Rough figures, taken from calculations and perturbed at random

| Crystal | Case | Theory | Result |
|---|---|---|---|
| monoclinic HfO2 | nearest-neighbour configuration of Nb occupying one Hf site and the La-on-Hf substitution | approximate HSE06 | location of ε(-1/-2) above the valence band edge 4.3 eV |
| α-Al2O3 | C on the Al sublattice in the first coordination shell of La substituting for Al | approximate HSE06 | ε(-1/-2) above the valence band maximum 5.36 eV |